Machine-learning estimates for real and hypothetical materials:

With ML-r2SCAN, we obtain for Mg₄SnPtSe₈ in P2₁, No. 4 a predicted bandgap of 1.04 eV.
With ML-r2SCAN, we obtain for Fe₃Sr₅ in Cmmm, No. 65 a predicted bandgap of 0.00 eV.
With ML-r2SCAN, we obtain for Sr₂Pd₄CoGa₃ in P-4m2, No. 115 a predicted bandgap of 0.00 eV.
Calculations on Na4MgWO6 in P-1 with ML-r2SCAN+rVV10 yield a predicted bandgap of 3.84 eV.
Calculations on SnNb₂O₅ in Pmmm, No. 47 with ML-r2SCAN yield a predicted bandgap of 0.00 eV.
Calculations on Cu₂GeO₅ in P1, No. 1 with ML-r2SCAN yield a predicted bandgap of 0.25 eV.
With ML-r2SCAN, we obtain for Y₂Cu₃AuGa₄ in P-4m2, No. 115 a predicted bandgap of 0.00 eV.
With ML-r2SCAN, we obtain for Ba2SrRh2WO9 in P1 a predicted bandgap of 1.04 eV.
With ML-r2SCAN+rVV10, we obtain for Ho₃TmZn₁₆ in P4/mmm, No. 123 (remark: 4f levels left out) a predicted bandgap of 0.00 eV.
Calculations on V₄AlPtC₂ in P-6m2, No. 187 with ML-r2SCAN yield a predicted bandgap of 0.00 eV.
Calculations on Hf2Al3Ni in P63/mmc with ML-r2SCAN yield a predicted bandgap of 0.00 eV.
Calculations on HfV2Si6Sn2W in R3m with ML-r2SCAN yield a predicted bandgap of 0.00 eV.
Calculations on Ga₅P₄F in P2₁/m, No. 11 with ML-r2SCAN+rVV10 yield a predicted bandgap of 0.24 eV.
Calculations on Ca2MnRuO6 in C2/m with ML-r2SCAN+U yield a predicted bandgap of 0.00 eV.
With ML-r2SCAN+rVV10, we obtain for BaCaSc₄Ge₄Se₆ in R-3m, No. 166 a predicted bandgap of 0.00 eV.
With ML-r2SCAN, we obtain for La₉DyAl₆CoSi₁₄ in Cmm2, No. 35 (remark: 4f levels left out) a predicted bandgap of 0.00 eV.
Calculations on CoPt₄V₈ in R-3m, No. 166 with ML-r2SCAN yield a predicted bandgap of 0.00 eV.
With ML-r2SCAN, we obtain for KNdZnS3 in Cmcm (remark: 4f levels left out) a predicted bandgap of 2.90 eV.
With ML-r2SCAN, we obtain for Al₂Ge₂O₇ in P1, No. 1 a predicted bandgap of 4.14 eV.
Calculations on Li₄Ga₃AlGe₄ in P6₃mc, No. 186 with ML-r2SCAN yield a predicted bandgap of 0.04 eV.
With ML-r2SCAN+rVV10, we obtain for K2NbPdClF4 in R-3 a predicted bandgap of 0.71 eV.
With ML-r2SCAN+rVV10, we obtain for NaAg₂Sr₈Au₂Si₄Cl₅ in R-3m, No. 166 a predicted bandgap of 0.00 eV.
With ML-r2SCAN+rVV10, we obtain for K₂Tl₂IrOsO₈ in P-1, No. 2 a predicted bandgap of 0.06 eV.
With ML-r2SCAN+rVV10, we obtain for Nb₃TeBr₄Cl₃ in P3m1, No. 156 a predicted bandgap of 0.95 eV.